- intermetallic Sr2Ca3Mg (Cmmm): ML-r²SCAN ε2^inter(1.5 eV) 8.8
- intermetallic Ti15Rh (Pm-3m): ML-r²SCAN ε2^inter(1.5 eV) 23.4
- Sc3MnCu6Ni3Pd2 (Pmc21): ML-r²SCAN ε2^inter(1.5 eV) 25.3
- CrCo3P4 (Pm): ML-r²SCAN ε2^inter(1.5 eV) 21.1
- Hf3CrNiGe6 (Pmma): ML-r²SCAN ε2^inter(1.5 eV) 28.3
- VPd6Pt2 (C2/m): ML-r²SCAN ε2^inter(1.5 eV) 46.7
- intermetallic Sc2Pd3 (Cmcm): ML-r²SCAN ε2^inter(1.5 eV) 13.4
- intermetallic Sc4IrCo2 (R-3m): ML-r²SCAN ε2^inter(1.5 eV) 26.7
- intermetallic ScPt5Ni4 (P4/mmm): ML-r²SCAN ε2^inter(1.5 eV) 29.7
- intermetallic Ca3IrAu2 (Cmmm): ML-r²SCAN ε2^inter(1.5 eV) 22.2
- calcium palladium silicide Ca2Pd3Si (Cm): ML-r²SCAN ε2^inter(1.5 eV) 19.5
- hafnium titanium tin carbide HfTi2SnC (P1): ML-r²SCAN ε2^inter(1.5 eV) 21.2
- Sr2ZrCu5Ge2Sb4 (P4/nmm): ML-r²SCAN ε2^inter(1.5 eV) 15.1
- intermetallic LaSc5Fe4 (R-3m): ML-r²SCAN ε2^inter(1.5 eV) 22.0
- Ti3Ta3Ge2Si (P-62m): ML-r²SCAN ε2^inter(1.5 eV) 35.4
- intermetallic Nb5Pd2 (Fmmm): ML-r2SCAN+rVV10 ε2^inter(1.5 eV) 36.6